Output of a DFT surrogate for known or invented materials

Within an ML model of a dielectric-dependent hybrid with spin–orbit coupling, the interface of Ca0.5Sr0.5SnO3 with silver tantalate, pseudomorphic on SrZrO3(001) (remark: this method failed a lab check) is found to have an electron barrier from the first layer into the second of 0.13 eV.
Within ML-RPBE, a (103)-oriented surface of orthorhombic VSeS (space group Imma) is found to have an adsorption energy of H by RPBE of -0.06 eV.